Machine-learning estimates, not calculations

Calculations on PtGe(001) with a Cr5B3(101) overlayer with surrogate r2SCAN+rVV10 yield an ideal work of separation of 3.7 J/m².
With surrogate r2SCAN+rVV10, we obtain for HfTe2(0001) with a Bi(0001) overlayer an ideal work of separation of 0.3 J/m².
With surrogate r2SCAN+rVV10, we obtain for SrTiN2(001) with a Zr5Ge3(10-10) overlayer (remark: this method failed a lab check: work of separation) an ideal work of separation of 1.8 J/m².
With surrogate r2SCAN+rVV10, we obtain for Pbam Ti9Se2(010) on Pnma Sr2Ge(100) (remark: this method failed a lab check: work of separation) an ideal work of separation of 1.1 J/m².
With surrogate r2SCAN+rVV10, we obtain for the Re(0001)/Ga2O3(0001) (corundum structure) interface (remark: this method failed a lab check: a work of adhesion's change between two substrates) an ideal work of separation of 1.4 J/m².
With surrogate r2SCAN+rVV10, we obtain for ScGe(010) with a Zr2Se(110) overlayer an ideal work of separation of 2.4 J/m².
With surrogate r2SCAN+rVV10, we obtain for W2B(211) with a Nb6C5(11-1) overlayer an ideal work of separation of 4 J/m².
With surrogate r2SCAN+rVV10, we obtain for the Sb(0001)/TiC(110) (rock salt type) interface (remark: this method has passed no lab check, and failed one on pairs that react) an ideal work of separation of 1.6 J/m².